Estimated by a model fitted to DFT

Q: What does surrogate HSE06 give for the Y-Be pair (Y_{Hf}–Be_{Zr}) in HfZrO4 (Pc, No. 7) (alloy with ordered site occupancy) (remark: shallow levels aren't counted)?
A: The ε(3-/-) − Ev is 1.8 eV.

Q: What does ML-predicted HSE06 give for the Sn-Si pair (Sn_{Cd}–Si_{Te}) in zinc-blende CdTe (remark: shallow levels aren't counted)?
A: The ε(0/2+) − Ev is 0.17 eV.

Q: What does ML-estimated HSE06 give for the Ga-Sb pair (Ga_{i}–Sb_{Ga}) in zinc-blende GaAs (remark: shallow levels aren't counted)?
A: The ε(2+/3+) − Ev is 0.98 eV.

Task: estimate the ML-estimated HSE06 result for the Ga-Fe pair (Ga_{i}–Fe_{i}) in alpha-GaN (remark: shallow levels aren't counted).
Answer: ε(2+/3+) − Ev 1.77 eV

Task: estimate the surrogate HSE06 result for C on Si's site next to interstitial vanadium (V, which isn't a vacancy) in alpha-quartz SiO2 (P3221) (remark: shallow levels aren't counted).
Answer: ε(2-/-) − Ev 7.43 eV

Q: What does surrogate HSE06 give for the H-Ag pair (H_{i}–Ag_{Hf}) in monoclinic HfO2 (remark: shallow levels aren't counted)?
A: The ε(0/+) − Ev is 0.55 eV.

Q: What does ML-estimated HSE06 give for the Ni-Na pair (Ni_{Mg}–Na_{Mg}) in rock-salt MgO (remark: shallow levels aren't counted)?
A: The ε(0/+) − Ev is 0.77 eV.

Q: What does surrogate HSE06 give for the Sb-O pair (Sb_{B}–O_{As}) in cubic BAs (remark: shallow levels aren't counted)?
A: The acceptor ionization energy (-/0) is 1.62 eV.

Task: estimate the ML-HSE06 result for the Mo-As pair (Mo_{Zn}–As_{S}) in sphalerite (ZnS) (remark: shallow levels aren't counted).
Answer: ε(0/+) − Ev 1.69 eV

Q: What does estimated HSE06 give for Ga on Al's site next to interstitial N in alpha-Al2O3 (R-3c) (remark: shallow levels aren't counted)?
A: The ε(0/+) − Ev is 2.81 eV.

Task: estimate the ML-predicted HSE06 result for the Sb-K pair (Sb_{Ga}–K_{In}) in InGaZnO4 (P2/m, No. 10) (alloy with ordered site occupancy) (remark: shallow levels aren't counted).
Answer: ε(+/2+) − Ev 0.38 eV

Task: estimate the ML-estimated HSE06 result for the La-H pair (La_{i}–H_{i}) in rhombohedral LaAlO3 (R-3c, No. 167) (remark: shallow levels aren't counted).
Answer: ε(0/+) − Ev 4.99 eV

Q: What does surrogate HSE06 give for the vacancy-W pair (V_{As}–W_{Al}) in cubic AlAs (remark: shallow levels aren't counted)?
A: The ε(+/2+) − Ev is 0.77 eV.

Q: What does estimated HSE06 give for the Sb-Au pair (Sb_{Si}–Au_{Si}) in β-SiC (remark: shallow levels aren't counted)?
A: The ε(0/+) − Ev is 0.38 eV.

Q: What does estimated HSE06 give for the Cu-Y pair (Cu_{i}–Y_{Si}) in diamond cubic Si (remark: shallow levels aren't counted)?
A: The ε(+/2+) − Ev is 0.08 eV.

Task: estimate the estimated HSE06 result for I on Ge's site next to P on Ge's site in diamond-cubic Ge (Fd-3m) (remark: shallow levels aren't counted).
Answer: ε(+/2+) − Ev 0.52 eV